Surrogate-model predictions

Task: estimate the surrogate r²SCAN+rVV10 result for BaF₂(110) [Fm3̄m] covered by SrNb₂O₆(010) [P2₁/c].
Answer: work of separation (WoS) 0.7 J/m²

Task: estimate the surrogate r²SCAN+rVV10 result for Sr₃Ti₂O₇(001) [I4/mmm] covered by InAs(100) [F4̄3m].
Answer: work of separation (WoS) 0.6 J/m²

Q: What does surrogate r²SCAN+rVV10 give for ThS₂(100) [Pnma] covered by DyNiSb(100) [F4̄3m]?
A: The work of separation (WoS) is 1.7 J/m².

Q: What does surrogate r²SCAN+rVV10 give for P6/mmm ThIr5(0001) on R-3m Ba2PCl(0001) (remark: this method failed a lab check: work of separation)?
A: The work of separation (WoS) is 1.1 J/m².

Q: What does surrogate r²SCAN+rVV10 give for Ag₂O(110) [Pn3̄m] covered by LaPb₃(100) [Pm3̄m] (remark: this method failed a lab check: work of separation)?
A: The work of separation (WoS) is 2.9 J/m².

Task: estimate the surrogate r²SCAN+rVV10 result for WB₂(0001) [P6₃/mmc] covered by HfTe₂(0001) [P3̄m1].
Answer: work of separation (WoS) 1.5 J/m²

Task: estimate the surrogate r²SCAN+rVV10 result for P63/mmc Hf(0001) on R-3m RbLaO2(10-14) (remark: this method failed a lab check: work of separation).
Answer: work of separation (WoS) 1.2 J/m²

Q: What does surrogate r²SCAN+rVV10 give for Zn(0001) [P6₃/mmc] covered by Rh(100) [Fm3̄m]?
A: The work of separation (WoS) is 4 J/m².

Q: What does surrogate r²SCAN+rVV10 give for Nb₂C(100) [Pnma] covered by TaN(101̄0) [P6̄2m]?
A: The work of separation (WoS) is 4.3 J/m².

Task: estimate the surrogate r²SCAN+rVV10 result for P63/mmc Tb(10-11) on Pnma TiSi(210).
Answer: work of separation (WoS) 2.6 J/m²

Q: What does surrogate r²SCAN+rVV10 give for Mg(0001) on ReB2(11−20) (rhenium diboride structure) (remark: this method has passed no lab check, and failed one on pairs that react)?
A: The interfacial cleavage energy is 3 J/m².

Q: What does surrogate r²SCAN+rVV10 give for I4/mcm Fe2B(001) on Pnma HfSi(001)?
A: The work of separation (WoS) is 3.8 J/m².

Q: What does surrogate r²SCAN+rVV10 give for NiSi₂(111) [Fm3̄m] covered by NbRu(110) [P4/mmm]?
A: The work of separation (WoS) is 3.9 J/m².

Q: What does surrogate r²SCAN+rVV10 give for AlInAs₂(100) [P4̄m2] [zincblende (110)] covered by Nb₆C₅(111̄) [C2/m] (remark: this method failed a lab check: work of separation)?
A: The work of separation (WoS) is 2 J/m².

Task: estimate the surrogate r²SCAN+rVV10 result for Co(101̄0) [P6₃/mmc] covered by La₂BiO₂(101) [I4/mmm].
Answer: work of separation (WoS) 1.9 J/m²

Task: estimate the surrogate r²SCAN+rVV10 result for Th₃N₄(0001) [R3̄m] covered by Bi₂Ti₄O₁₁(201̄) [C2/c].
Answer: work of separation (WoS) 1.2 J/m²

Q: What does surrogate r²SCAN+rVV10 give for Cmcm ZrSi2(021) on I4/mcm Zr2Si(211)?
A: The work of separation (WoS) is 3.1 J/m².

Task: estimate the surrogate r²SCAN+rVV10 result for Pd(111) on TaN(10−10) (tungsten carbide structure) (remark: this method has passed no lab check, and failed one on pairs that react).
Answer: interfacial cleavage energy 2.4 J/m²

Task: estimate the surrogate r²SCAN+rVV10 result for R-3m Ba3Nb2O8(0001) on Pmc21 InGaN2(100) [wurtzite (11-20)].
Answer: work of separation (WoS) 0.8 J/m²

Task: estimate the surrogate r²SCAN+rVV10 result for BaO(100) [Fm3̄m] covered by InS(100) [Pnnm].
Answer: work of separation (WoS) 0.7 J/m²

Task: estimate the surrogate r²SCAN+rVV10 result for BeO(112̄0) [P6₃mc] covered by Y₂Ti₂O₇(100) [Fd3̄m].
Answer: work of separation (WoS) 1 J/m²

Q: What does surrogate r²SCAN+rVV10 give for I41/a SrWO4(001) on F-43m ZnSe(110)?
A: The work of separation (WoS) is 0.4 J/m².

Task: estimate the surrogate r²SCAN+rVV10 result for K₂UO₄(001) [I4/mmm] covered by HfO₂(111) [Fm3̄m].
Answer: work of separation (WoS) 0.4 J/m²

Q: What does surrogate r²SCAN+rVV10 give for CaPtO₃(110) [Cmcm] covered by Ir₂Si(010) [Pnma] (remark: this method failed a lab check: work of separation)?
A: The work of separation (WoS) is 3 J/m².